Neural-network predictions for possibly hypothetical materials (not first-principles results)

When a Tc$_3$Ta gate electrode on a-HfO$_2$ is calculated with ML-DFT-r2SCAN (remark: a learned potential made the glass), the rigid work of separation is 2.79 J m⁻². When a crystalline TaPt gate electrode on a-HfO$_2$ is calculated with ML-DFT-r2SCAN (remark: a learned potential made the glass), the rigid work of separation is 3.53 J m⁻². We ran ML-DFT-r2SCAN on a SrHf gate electrode on a-HfO$_2$ (remark: a learned potential made the glass) and found that its rigid work of separation is 2.69 J m⁻². We ran ML-DFT-r2SCAN on crystalline Cd3Al on amorphous HfSiO4 with 4.5 O/nm² between them (remark: a learned potential made the glass) and found that its rigid work of separation is 2.17 J m⁻². When a Cr$_3$Mn gate electrode on a-ZrO$_2$ is calculated with ML-DFT-r2SCAN (remark: a learned potential made the glass), the rigid work of separation is 3.24 J m⁻². When a largely disordered ScSr gate electrode on a-Al$_2$O$_3$ is calculated with ML-DFT-r2SCAN (remark: a learned potential made the glass), the rigid work of separation is 3.74 J m⁻². We ran ML-DFT-r2SCAN on a Co$_3$Nb gate electrode on a-HfSiO$_4$ (remark: a learned potential made the glass) and found that its rigid work of separation is 1.57 J m⁻². When a crystalline IrV gate electrode on a-ZrO$_2$ is calculated with ML-DFT-r2SCAN (remark: a learned potential made the glass), the rigid work of separation is 3.71 J m⁻². When crystalline Zr3Hf on amorphous ZrO2 with 2 O/nm² between them is calculated with ML-DFT-r2SCAN (remark: a learned potential made the glass), the rigid work of separation is 4.22 J m⁻². When a Ba$_3$Sr gate electrode on a-HfO$_2$, with 2 O/nm² at the interface is calculated with ML-DFT-r2SCAN (remark: a learned potential made the glass), the rigid work of separation is 2.68 J m⁻². When a largely disordered Al$_3$Ir gate electrode on a-Al$_2$O$_3$ is calculated with ML-DFT-r2SCAN (remark: a learned potential made the glass), the rigid work of separation is 2.31 J m⁻². We ran ML-DFT-r2SCAN on a WRe gate electrode on a-HfO$_2$ (remark: a learned potential made the glass) and found that its rigid work of separation is 2.96 J m⁻². We ran ML-DFT-r2SCAN on Y3Ag on amorphous Al2O3 (remark: a learned potential made the glass) and found that its rigid work of separation is 3.79 J m⁻². When Pd3Pt on amorphous Al2O3 is calculated with ML-DFT-r2SCAN (remark: a learned potential made the glass), the rigid work of separation is 1.10 J m⁻². We ran ML-DFT-r2SCAN on a Nb$_3$Sc gate electrode on a-Al$_2$O$_3$ (remark: a learned potential made the glass) and found that its rigid work of separation is 3.68 J m⁻². We ran ML-DFT-r2SCAN on a crystalline MoOs gate electrode on a-ZrO$_2$ (remark: a learned potential made the glass) and found that its rigid work of separation is 2.89 J m⁻².